Values estimated by a neural network for possibly hypothetical materials (not calculations).

MgPtZn2 (I4/mmm), (100) facet; ML-RPBE; hydrogen adsorption energy calculated with the RPBE functional: -0.1 eV
In0.6875Al0.1875Ga0.125P/AlP1−xSbx (x = 0.25) interface on InAs(001); ML-HSE06 + SOC (remark: this method failed a lab check); valence band lineup (In0.6875Al0.1875Ga0.125P measured from AlP0.75Sb0.25): -0.2 eV
Cu2NiSnS4 (P4/nmm); ML-r²SCAN; predicted band gap Eg: 0.0 eV
Co2CrFeSi2C (Cm); ML-r²SCAN; predicted band gap Eg: 0.0 eV